Calculated results with some random noise added

Task: estimate the approximate HSE06 hybrid DFT result for the Ga-Cu pair (Ga_Al–Cu_i) in alpha-alumina.
Answer: E(3+/2+) - E_VBM 0.84 eV

Q: What does approximate HSE06 hybrid DFT give for the C-Ta pair (C_O–Ta_Hf) in hafnium oxide (HfO2) [No. 29] (remark: the host may rearrange around C_O–Ta_Hf(+5))?
A: The E(5+/3+) - E_VBM is 2.49 eV.